These calculated values have been blurred a little, so none is exact

Calculations on migration of interstitial silicon in TiO2 (space group I41/amd) (anatase, charge +4) with approximate r2SCAN yield a migration barrier (in all three dimensions) of 1.84 eV.